formula  space group  functional  ΔEf [eV per atom]
AlNdSrGeO₆  P3m1  ML-r²SCAN  -3.02
Be₂PN₃  Cc  ML-r2SCANh  -1.12
AgNiCa₂N  P4/mmm  ML-r²SCAN  -0.55
V₈Sc₅  P3m1  ML-r²SCAN  0.13
Ti2SnO5  Pbca  ML-r2SCAN+rVV10  -2.85
Ti₃₂GaO₁₆  R3m  ML-r²SCAN  -1.92
Na2Cd3(SeO3)4  P42/m  ML-r²SCAN  -1.24
Ga₂Rh₄Si  P4/mmm  ML-r²SCAN  -0.74